Surrogate-model predictions

Si, complex of interstitial cobalt and gold on a lattice site / ML-estimated hybrid DFT (HSE06) (remark: shallow levels aren't counted) / (0/+1) defect level above the top of the valence band: 0.3 eV
bixbyite In2O3 in Ia-3, complex of a magnesium dopant on an indium site and a silver dopant on an indium site / estimated hybrid DFT (HSE06) (remark: shallow levels aren't counted) / (0/+1) defect level above the top of the valence band: 0.52 eV